Estimated by a model fitted to DFT

According to surrogate HSE06, a complex of Sn at a Si site and a Fe interstitial in diamond cubic Si (Fd-3m) has a binding energy for all-neutral constituents of -0.01 eV.
At the ML-r2SCAN level, Fe migration by the interstitial mechanism in ZrO2 (P42/nmc) (tetragonal, charge +3) shows a long-range migration barrier of 2.21 eV.
According to estimated HSE06, N at an interstitial site immediately neighbouring a single Sn atom replacing In in zinc-blende InP (F-43m) has an association energy for Sn_In(+1) + N_i(0) → Sn_In–N_i(+1) of 0.17 eV.
According to ML-HSE06, substitutional gallium on the titanium sublattice beside carbon at a titanium site in rutile TiO2 (P42/mnm) (remark: shallow levels aren't counted) has a transition level above valence band (0/-1) of 0.57 eV.
At the ML-estimated HSE06 level, an oxygen interstitial beside manganese in place of one hafnium atom in monoclinic HfO2 shows an association energy for Mn_Hf(+1) + O_i(0) → Mn_Hf–O_i(+1) of 0.58 eV.
According to surrogate HSE06, Be on Al's site next to interstitial Li in α-Al2O3 (remark: shallow levels aren't counted) has a location of ε(+1/0) above the valence band edge of 0.71 eV.
According to ML-HSE06, the nearest-neighbour pair of N on the C sublattice and a single Co atom replacing C in 4H-SiC has an energy released by the reaction Co_C(+1) + N_C(+1) → Co_C–N_C(+2) of -0.14 eV.
According to surrogate HSE06, Hf in place of one Ce atom paired with Sc in place of one Ce atom in ceria (CeO2) (Fm-3m) has a binding energy for E_F pinned at mid-gap of 0.25 eV.
According to ML-estimated HSE06, the Si vacancy paired with interstitial Be in β-Si3N4 has a binding energy in the neutral charge state of 8.82 eV.
According to ML-estimated HSE06, the Sc_Al-Si_La complex in rhombohedral LaAlO3 has a reaction energy gain for Sc_Al(0) + Si_La(-1) → Sc_Al–Si_La(-1) of 0.39 eV.
According to ML-predicted HSE06, the nearest-neighbour configuration of an empty O lattice site and Be occupying one Si site in α-quartz SiO2 has a binding energy of the pair in charge state 0 of 5.35 eV.
According to estimated HSE06, substitutional As on the Mo sublattice paired with B substituting for Mo in molybdenite (MoS2) (P63/mmc) (remark: shallow levels aren't counted) has a transition level above valence band (-1/-2) of 0.69 eV.
According to ML-estimated HSE06, substitutional W on the La sublattice beside a Mg_La substitution in A-type La2O3 (remark: shallow levels aren't counted) has a +3/+2 charge-state transition energy above the VBM of 0.43 eV.
According to ML-predicted HSE06, interstitial N and a single Be atom replacing Al side by side in wurtzite AlN (P63mc) has a binding energy of the complex formed via Be_Al(-1) + N_i(-1) → Be_Al–N_i(-2) of 0.04 eV.
According to ML-estimated HSE06, Na in place of one Hf atom beside Mn at a Zr site in HfZrO4 (Pc) (an ordered alloy) has a binding energy evaluated at the host's own trapped hole's level of 0.21 eV.
According to ML-predicted HSE06, the Zn vacancy with the Br_Se substitutional defect as its nearest neighbour in zinc-blende ZnSe has a stabilization energy of the pair in Br_Se(+1) + v_Zn(-1) → Br_Se–v_Zn(0) of 0.91 eV.
According to estimated HSE06, the nearest-neighbour pair of a single Ge interstitial and C on the Si sublattice in zinc-blende SiGe (F-43m) (an ordered alloy) has a binding energy (Fermi level at the conduction band's bottom) of 1.02 eV.
According to ML-HSE06, the nearest-neighbour pair of interstitial Ni and an interstitial O atom in cubic GaAs has a binding energy of the +1 complex of 0.28 eV.
According to ML-estimated HSE06, a Cd atom occupying a Zn lattice site adjacent to interstitial vanadium in indium gallium zinc oxide (InGaZnO$_{4}$) (P2/m) (compositionally ordered alloy) has a complex binding energy (Fermi energy at the conduction band edge, positive = bound) of 0.26 eV.
According to ML-HSE06, the 1NN complex of Hf on the Ga sublattice with the Te_O substitutional defect in β-Ga2O3 has a binding energy (Fermi level at mid-gap) of -0.25 eV.
According to ML-estimated r2SCAN, As migration by the vacancy mechanism in C (Fd-3m) (diamond-cubic, on C's site, paired with a vacancy of C, charge -1) has a diffusion barrier of 8.37 eV.
At the estimated HSE06 level, Mn substituting for Ga directly beside Zn occupying one Ga site in hexagonal GaN (remark: shallow levels aren't counted) shows a transition level for +1/0 relative to the VBM of 0.86 eV.
According to ML-estimated HSE06, a single Re atom replacing Ga paired with Sc substituting for Ga at nearest-neighbour distance in zinc-blende GaP (F-43m) has a pair binding energy for a Fermi level at mid-gap of 0.15 eV.
According to ML-estimated HSE06, the interstitial Ru atom in charge state +2 in wurtzite BeO has a kinetic barrier to long-range diffusion of 2.32 eV.
At the ML-HSE06 level, Nb on B's site next to P on N's site in BN (F-43m) (remark: shallow levels aren't counted) shows a ε(0/-1) − E_V of 5.17 eV.
According to ML-predicted r2SCAN, interstitial I carrying total charge +1 in CaF2 (fluorite-type) has a kinetic barrier to long-range diffusion of 1.04 eV.
According to estimated HSE06, a single Ag atom replacing In and a single Ca atom replacing In side by side in bixbyite In2O3 (remark: shallow levels aren't counted) has a (+1/0) level measured from the valence band maximum of 0.53 eV.
According to ML-estimated HSE06, Sn substituting for Si next to Mo occupying one Zr site in zircon, ZrSiO4 has a complex binding energy for total charge -2 of 0.35 eV.
According to surrogate HSE06, a complex of Ag at a Ge site and P on the O site in alpha-quartz GeO2 (P3121) (remark: shallow levels aren't counted) has a transition level above valence band (+2/0) of 2.67 eV.
According to ML-predicted r2SCAN, mobile interstitial Ta with charge +5 in orthorhombic YF3 has a diffusion barrier of 2.62 eV.
According to ML-HSE06, zinc substituting for magnesium paired with an extra, interstitial oxygen atom in rock-salt MgO has a charge-neutral pair binding energy of 0.17 eV.
At the ML-HSE06 level, a complex of substitutional As on the Cd site and the In_Cd substitutional defect at nearest-neighbour separation in zinc-blende CdTe shows a neutral-state association energy of 0.82 eV.